CuAu(101) in contact with BaO-terminated BaTiO₃(001) / ML-r2SCAN+rVV10 (remark: this method failed a lab check) / interface separation energy: 0.64 J/m^2
Pt(001) on N-ended MoN(11−20) (δ-MoN structure) / ML-r2SCAN+rVV10 (remark: this method failed a lab check) / interface separation energy: 2.26 J/m^2
Pd(001) in contact with Li₃PO₄(110) / ML-r2SCAN+rVV10 (remark: this method failed a lab check) / interface separation energy: 0.67 J/m^2
CuZn(110) in contact with NaF(001) / ML-r2SCAN+rVV10 (remark: this method failed a lab check) / interface separation energy: 0.32 J/m^2